Estimated by a model fitted to DFT

According to ML-HSE06, interstitial Fe adjacent to an extra Be atom between lattice sites in wurtzite GaN (remark: shallow levels aren't counted) has a ε(+2/+1) referenced to the valence band edge of 3.08 eV.
According to surrogate HSE06, a vacancy left by a missing O atom immediately neighbouring an interstitial N atom in monoclinic HfO2 has an association energy for v_O(0) + N_i(-3) → v_O–N_i(-3) of 1.01 eV.
According to estimated HSE06, Be on the Ti site paired with substitutional Mg on the Ti sublattice in anatase (TiO2) (remark: shallow levels aren't counted) has a E(-2/-4) − E_VBM of 1.63 eV.
At the estimated HSE06 level, a single Cu interstitial and the Cu interstitial side by side in quartz (SiO2) in P3221 shows a binding energy (positive if they attract) (Cu_i(-1) + Cu_i(-1) → Cu_i–Cu_i(-2)) of 0.05 eV.
According to ML-HSE06, the O_C substitutional defect and one F atom in place of a host C atom on neighbouring sites in 4H-SiC has a binding energy (positive if they attract) (F_C(+1) + O_C(+2) → F_C–O_C(+3)) of -0.1 eV.
At the ML-estimated DFT-HSE06 level, interstitial Cr next to interstitial vanadium (V, which isn't a vacancy) in bixbyite In2O3 in Ia-3 (remark: shallow levels aren't counted) shows a charge-state transition level (3+/5+) referenced to the VBM of 1.24 eV.
According to estimated HSE06, a Fe_i interstitial paired with a H_i interstitial in silicon has an association energy for Fe_i(0) + H_i(+1) → Fe_i–H_i(+1) of 0.71 eV.
According to surrogate HSE06, the Cu_Zr-H_i pair in m-ZrO2 has a binding energy of the pair in charge state -1 of 1.21 eV.